Estimates, from a fitted model

Table. ML-estimated thermal conductivity [W/mK].
Cr0.25W0.75O3 3.95
Sn0.96Mg0.04O1.9901 59
Sm0.01Yb0.99VO4 4.26
Rb2NaBiCl6 0.51
YbMg2Sb0.5Bi1.5 2.29
MnAg3Bi3Te2Se6 0.417
LiIn6AgTe10 0.90
SrGa2GeSe6 0.70
Sr0.31Cd0.69F2 1.98
NaGa(SO4)2 3.00
K2Ti7Fe2N2O15 2.34
Zn0.24Ba0.76Se 1.11
EuKO8Se2 2.62
BeCdSe2 3.20
Li0.47InAg0.53Se2 1.30
Sr2YbSb2 1.37